Values estimated by a neural network (not calculations):

melt-quenched amorphous Te-Ge-Ga (32 at.% Ge and 27 at.% Ga, balance Te) | ML-r²SCAN+D3 (remark: a learned potential made the glass) | formation energy -0.13 eV per atom
amorphous Ga10Ge8Te82 | ML-r²SCAN+D3 (remark: a learned potential made the glass) | formation energy 0.00 eV per atom